Estimated by a model fitted to DFT

crystal  symmetry  system  method  result
zinc-blende ZnSe  F-43m  Lu on Zn's site next to interstitial H  surrogate DFT-HSE06  Eb for EF at the CBM (energy released on pairing) 0.84 eV
4H-silicon carbide  -  Ga–Fe defect pair (Ga_C–Fe_i)  estimated DFT-HSE06  Eb for neutral defects (energy released on pairing) 1.92 eV
tetragonal rutile tin dioxide  -  Cl–Y defect pair (Cl_O–Y_Sn)  ML-estimated DFT-HSE06  Eb for Cl_O^•• + Y_Sn^• → (Cl_O–Y_Sn)^••• (energy released on pairing) 0.82 eV
β-silicon nitride  P63/m, No. 176  La–vacancy defect pair (La_Si–v_Si)  surrogate DFT-HSE06  Eb for La_Si^× + v_Si^× → (La_Si–v_Si)^× (energy released on pairing) 3.19 eV
wurtzite AlN  P63mc  As on N's site next to Sc on Al's site  surrogate DFT-HSE06  Eb for EF at midgap (energy released on pairing) -0.05 eV
α-alumina  -  Ag–Y defect pair (Ag_Al–Y_Al)  ML-estimated DFT-HSE06  Eb for Ag_Al′′ + Y_Al^× → (Ag_Al–Y_Al)′′ (energy released on pairing) 0.23 eV
diamond cubic silicon  -  Pt–N defect pair (Pt_Si–N_i)  ML-predicted DFT-HSE06  Eb for EF at midgap (energy released on pairing) 1.47 eV
C  Fd-3m  interstitial F next to interstitial F  ML-estimated DFT-HSE06  Eb for F_i′ + F_i′ → (F_i–F_i)′′ (energy released on pairing) -0.9 eV
wurtzite GaN  P63mc  Ag on Ga's site next to C on N's site  estimated DFT-HSE06  Eb for Ag_Ga^• + C_N^• + h⁺ → (Ag_Ga–C_N)^••• (energy released on pairing) 3.97 eV
sphalerite-type cadmium telluride  -  C–vacancy defect pair (C_Te–v_Te)  ML-predicted DFT-HSE06  Eb for EF at midgap (energy released on pairing) 1.13 eV
h-boron nitride  -  Mn–Sc defect pair (Mn_B–Sc_B)  ML-estimated DFT-HSE06  Eb for neutral defects (energy released on pairing) 0.67 eV
Si2N2O (disilicon dinitride oxide)  Cmc21, No. 36  S–Ni defect pair (S_O–Ni_i)  ML-DFT-HSE06  Eb for EF at midgap (energy released on pairing) 0.58 eV
bixbyite indium oxide  -  Hf–N defect pair (Hf_In–N_i)  ML-predicted DFT-HSE06  Eb for EF at midgap (energy released on pairing) -0.14 eV
alpha-tin monoxide  -  Be–vacancy defect pair (Be_Sn–v_O)  estimated DFT-HSE06  Eb for neutral defects (energy released on pairing) 0.84 eV
α-quartz germanium dioxide  P3121, No. 152  Sr–Ni defect pair (Sr_Ge–Ni_i)  ML-DFT-HSE06  Eb for neutral defects (energy released on pairing) 3.96 eV
hafnon (hafnium silicate)  -  C–Y defect pair (C_Hf–Y_Hf)  ML-predicted DFT-HSE06  Eb for EF at midgap (energy released on pairing) 0.34 eV
monoclinic HfO2  P21/c  As on O's site next to Mg on Hf's site  estimated DFT-HSE06  Eb for As_O^••••• + Mg_Hf′′ → (As_O–Mg_Hf)^••• (energy released on pairing) 4.35 eV
cuprite (cuprous oxide)  -  Na–H defect pair (Na_Cu–H_i)  ML-predicted DFT-HSE06  Eb for neutral defects (energy released on pairing) 0.19 eV
monoclinic zirconia  -  F–In defect pair (F_O–In_Zr)  ML-predicted DFT-HSE06  Eb for neutral defects (energy released on pairing) 4.96 eV
2H-MoS2  P63/mmc  As on S's site next to C on Mo's site  surrogate DFT-HSE06  Eb for As_S^× + C_Mo^× + h⁺ → (As_S–C_Mo)^• (energy released on pairing) 1.15 eV
beta-gallium oxide  C2/m, No. 12  Lu–Sn defect pair (Lu_Ga–Sn_Ga)  ML-estimated DFT-HSE06  Eb for Lu_Ga^× + Sn_Ga^• → (Lu_Ga–Sn_Ga)^• (energy released on pairing) -0.04 eV
CuAu-I ordered InGaAs2  P-4m2, No. 115  C–Cr defect pair (C_In–Cr_i), chemically ordered alloy  surrogate DFT-HSE06  Eb for C_In^• + Cr_i^• + e⁻ → (C_In–Cr_i)^• (energy released on pairing) 0.42 eV
zinc-blende SiGe  F-43m  interstitial C next to interstitial Li, an ordered alloy  ML-predicted DFT-HSE06  Eb for neutral defects (energy released on pairing) 1.21 eV
InGaZnO4  P2/m  Hf on Zn's site next to Li on Zn's site, an ordered alloy  surrogate DFT-HSE06  Eb for neutral defects (energy released on pairing) 3.29 eV
cubic boron arsenide  -  Ca–vacancy defect pair (Ca_B–v_B)  surrogate DFT-HSE06  Eb for Ca_B^• + v_B^× → (Ca_B–v_B)^• (energy released on pairing) 1.84 eV
C-type yttrium oxide  -  Al–Sb defect pair (Al_Y–Sb_Y)  ML-estimated DFT-HSE06  Eb for Al_Y^× + Sb_Y^•• → (Al_Y–Sb_Y)^•• (energy released on pairing) 0.55 eV
hexagonal La2O3  P-3m1  I on O's site next to interstitial Li  surrogate DFT-HSE06  Eb for I_O^••• + Li_i^• → (I_O–Li_i)^•••• (energy released on pairing) -0.08 eV
zinc-blende ZnS  F-43m, No. 216  Na–Si defect pair (Na_Zn–Si_Zn)  ML-estimated DFT-HSE06  Eb for neutral defects (energy released on pairing) 2.87 eV
zinc-blende GaP  F-43m  Fe on Ga's site next to Te on P's site  ML-DFT-HSE06  Eb for EF at the VBM (energy released on pairing) 0.23 eV
ceria (CeO2)  Fm-3m  C on O's site next to interstitial N  ML-predicted DFT-HSE06  Eb for C_O^• + N_i′ → (C_O–N_i)^× (energy released on pairing) 2.09 eV
zinc-blende GaAs  F-43m  Ge on Ga's site next to interstitial C  ML-DFT-HSE06  Eb for Ge_Ga^• + C_i′ + e⁻ → (Ge_Ga–C_i)′ (energy released on pairing) 0.72 eV
HfZrO4  Pc  C on Zr's site next to interstitial Cr, an ordered alloy  ML-estimated DFT-HSE06  Eb for C_Zr^•• + Cr_i^•••• → (C_Zr–Cr_i)^•••••• (energy released on pairing) 2.31 eV